Predictions of a model fitted to DFT for real and hypothetical materials

According to ML-DFT-r2SCAN, a neutral Rh vacancy in RhSi [P-4c2] (Rh-rich) has a defect formation energy of 2.41 eV.
According to ML-DFT-r2SCAN, MnAuF6 [P21/c] has an E_f of -2.00 eV atom⁻¹.
According to ML-r²SCAN+rVV10, monoclinic C8H6CuBe3 [Cm] has an E_f of 0.00 eV atom⁻¹.
At the ML-DFT-r2SCAN level, a Re3Lu gate on ZrO2 (remark: a learned potential made the glass; this method failed a lab check) shows a Φm,eff of 3.66 eV.
According to ML-DFT-r2SCAN, amorphous As59Ta41 oxide (remark: a learned potential made the glass) has an energy of formation of -2.32 eV atom⁻¹.
According to ML-DFT-r2SCAN, monoclinic LiPaCe2S4 [P2/m] has an E_f of -2.00 eV atom⁻¹.
According to an ML model of a dielectric-dependent hybrid+SOC, La0.5Bi0.5InO3/KNbO3 on SrZr0.25Ti0.75O3(001) (remark: this method failed a lab check) has a conduction band discontinuity ΔEc (positive if higher in KNbO3) of -1.81 eV.
According to ML-DFT-r2SCAN, monoclinic Ba2CaAs6Ir3 [Pm] has an estimated electronic band gap of 0.00 eV.
At the ML-DFT-HSE06 level, the Vac_Ga defect in cubic Y3Ge3Ga4 [I-43d] (remark: further charges may be stable) shows a (+/0) thermodynamic transition level above the valence band edge of 0.39 eV.
According to ML-RPBE, monoclinic Zr8Bi2S(11-2) [C2/m] has a RPBE-calculated adsorption energy E_ads for CO of -3.04 eV.
At the ML-DFT-r2SCAN level, amorphous SiO2/HfO2 with an oxide layer of 50% Cs and 50% Sc (remark: a learned potential made the glass; this method failed a lab check; the HfO2 is largely crystalline) shows a Vth change of -1.089 V.
According to ML-r²SCAN on a learned potential's paths, silver vacancy (Vac_Ag) diffusion in tetragonal Ag2MgO4 [I41/a] (ion charge: 1, path: the easiest) has a migration barrier of 1.48 eV.
At the ML-DFT-r2SCAN level, the (112) surface of Ag2MgGeS4 [I-42m] shows a valence band maximum below the vacuum level of 5.90 eV.
According to ML-HSE06+SOC, Al0.6875Ga0.3125As0.5P0.5/AlP, strained to In0.3125Ga0.6875P (001) (remark: this method failed a lab check) has a conduction band discontinuity ΔEc (positive if higher in AlP) of -0.38 eV.
At the ML-DFT-r2SCAN level, the (10-2) surface of Sc32Si21Ge3As16Pd8 [P21/c] shows a surface formation energy of 1.18 J/m2.
At the ML-DFT-r2SCAN level, orthorhombic Ca4CuIn3 [Pmm2] shows an E_f of -0.41 eV atom⁻¹.
At the ML-DFT-r2SCAN level, orthorhombic Sc3InS6(100) [Pnnm] shows a valence band maximum below the vacuum level of 6.25 eV.
According to ML-r²SCAN+U, AuMnSbO6 [P42nm] has an effective hole mass of 2.91 m_e.
At the ML-r²SCAN+rVV10 level, amorphous 42.9Al2O3-57.1MgO (mol%) (remark: a learned potential made the glass) shows a formation energy E_f of -3.13 eV atom⁻¹.
According to ML-r²SCAN+U, trigonal MnAs2O6 [P-31m] has an E_f of -1.65 eV atom⁻¹.
According to ML-DFT-r2SCAN, orthorhombic LuSbSN2(112) [Pna21] has a surface formation energy of 0.89 J/m2.
According to ML-DFT-r2SCAN, Ta in dilute solid solution in hexagonal hafnium [P63/mmc] has an enthalpy of solution from the pure element of 0.67 eV.
According to ML-r²SCAN+rVV10, monolayer GaTe on TaSe2 has a rigid work of separation of 0.26 J/m2.
According to ML-DFT-r2SCAN, Sc2AlSi3 [Fmmm] has a plasma frequency of 4.14 eV.
At the ML model of the study of a defect (r²SCAN+rVV10, against HSE06's band edges) level, the S_Cl defect in cubic Tl2ReCl6 [Fm-3m] (remark: further charges may be stable) shows an E_form (mid-gap Fermi level, growth conditions favoring the defect) of 1.08 eV.
At the ML-r²SCAN+rVV10 with HSE06 band edges level, cubic CrN(100)/trigonal MgBe2N2(0001) shows a valence band discontinuity ΔEv (positive if higher in CrN) of 0.88 eV.
According to ML-r²SCAN+U, a (110) slab of monoclinic Li2VO(P2O7) [P21/c] (from the bulk band edges) has a valence band maximum below the vacuum level of 7.14 eV.
According to ML-RPBE, the (110) surface of Ge2CN [P4/mmm] has a H adsorption energy (RPBE) of -0.37 eV.
According to ML-r²SCAN and r²SCAN+rVV10, Mg2InGa3As2N2 [I-42d] has a high-frequency dielectric constant of 11.9.
At the ML model of a dielectric-dependent hybrid+SOC level, SrTiO3/PbZr0.5Hf0.5O3, strained to K0.5Ag0.5TaO3 (001) (remark: this method failed a lab check) shows a conduction band discontinuity ΔEc (positive if higher in PbZr0.5Hf0.5O3) of 0.24 eV.
According to ML-DFT-HSE06, monoclinic Na2CoC4 [C2/m] has a static k value of 9.8.
According to ML-HSE06+SOC, In0.0625Al0.9375As0.875Sb0.125/AlAs, strained to GaAs (001) (remark: this method failed a lab check) has a valence band discontinuity ΔEv (positive if higher in In0.0625Al0.9375As0.875Sb0.125) of 0.36 eV.